Values estimated by a neural network for known or invented materials.

[ML-r2SCAN+rVV10] Zr(0001) on O-ended PtCoO2(0001) (delafossite structure) (remark: this method failed a lab check): interfacial cleavage energy = 5.8 J m⁻²
[ML-r2SCAN+rVV10] iridium(111)/dinickel silicide (100) interface (remark: this method failed a lab check): interfacial cleavage energy = 4.2 J m⁻²
[ML-r2SCAN+rVV10] cobalt aluminide (110)/scandium diboride (10−11) interface (remark: this method failed a lab check): interfacial cleavage energy = 3.3 J m⁻²
[ML-r2SCAN+rVV10] tin(100)/Si-terminated lanthanum oxyorthosilicate (010) interface (remark: this method failed a lab check): interfacial cleavage energy = 0.5 J m⁻²
[ML-r2SCAN+rVV10] Co(0001) on CaWO4(001) (scheelite structure) (remark: this method failed a lab check): interfacial cleavage energy = 0.8 J m⁻²
[ML-r2SCAN+rVV10] antimony(0001)/Al-terminated Ti2AlN(0001) interface (remark: this method failed a lab check): interfacial cleavage energy = 0.8 J m⁻²
[ML-r2SCAN+rVV10] CuAu(101)/strontium oxide (001) interface (remark: this method failed a lab check): interfacial cleavage energy = 0.9 J m⁻²
[ML-r2SCAN+rVV10] Os(0001) on Ca-ended CaZrO3(010) (orthorhombic perovskite structure) (remark: this method failed a lab check): interfacial cleavage energy = 1.2 J m⁻²
[ML-r2SCAN+rVV10] Na(110) on Ta-ended Ta2N(10−11) (ε-Fe2N structure) (remark: this method failed a lab check): interfacial cleavage energy = 1.6 J m⁻²
[ML-r2SCAN+rVV10] barium(110)/potassium magnesium fluoride (110) interface (remark: this method failed a lab check): interfacial cleavage energy = 0.6 J m⁻²
[ML-r2SCAN+rVV10] cerium(111)/zirconium carbide (110) interface (remark: this method failed a lab check): interfacial cleavage energy = 4.0 J m⁻²
[ML-r2SCAN+rVV10] Ag(001) on Sn-ended Ti2SnC(0001) (211 MAX structure) (remark: this method failed a lab check): interfacial cleavage energy = 1.9 J m⁻²
[ML-r2SCAN+rVV10] tantalum(110)/sodium chloride (110) interface (remark: this method failed a lab check): interfacial cleavage energy = 0.7 J m⁻²
[ML-r2SCAN+rVV10] sodium(110)/magnesium carbonate (10−14) interface (remark: this method failed a lab check): interfacial cleavage energy = 0.3 J m⁻²
[ML-r2SCAN+rVV10] Rh(111) on Ga-ended Ti2GaC(0001) (211 MAX structure) (remark: this method failed a lab check): interfacial cleavage energy = 4.5 J m⁻²
[ML-r2SCAN+rVV10] bismuth(0001)/Sr-terminated strontium molybdate(IV) (001) interface (remark: this method failed a lab check): interfacial cleavage energy = 0.7 J m⁻²